Provenance: each value below was estimated by a machine-learned model emulating the named method, and none was calculated or measured. Some random noise has been added.

The estimated HSE number for the stepwise interstitial binding energy of an interstitial lithium atom added to the N3V complex in Si-I (remark: all defects neutral) is about 2.28 eV.
For an aluminum–palladium defect pair (Al_Ge–Pd_i) in Ge (germanium), we find the estimated HSE binding energy (positive if they attract) (between neutral defects) to be about 1.7 eV.
Here the stepwise interstitial binding energy for the gold interstitial trapped by the vacancy-dopant cluster Al4V in diamond-cubic Ge (No. 227) (remark: all defects neutral) is given by estimated HSE as about 4.4 eV.
For S on Ge's site next to interstitial Zr in diamond-cubic Ge (Fd-3m), we find the estimated HSE E_bind (neutral pair from neutral constituents, energy cost of separating the pair) to be 2.20 eV.
At the estimated HSE level, the pair binding energy for neutral defects (positive means attraction) for a substitutional Fe dopant neighboring a substitutional Be dopant (Fe_{Ge}–Be_{Ge}) in germanium is 0.33 eV.
Within the estimated HSE approximation, the pairing energy (neutral pair from neutral constituents, positive = bound) for a defect pair of Pd substituting for Si and a Cu interstitial (Pd_Si–Cu_i) in zincblende Si0.5Ge0.5 (ordered alloy structure) takes the value 1.9 eV.
Checked the estimated HSE binding energy (positive if they attract) (between neutral defects) for a complex of a B interstitial and a substitutional Te dopant in Si and got 1.49 eV.
Using estimated HSE, we find that the binding energy of the complex (neutral pair from neutral constituents, positive if bound) for calcium at a substitutional site next to scandium at a substitutional site in silicon is about 2.5 eV.
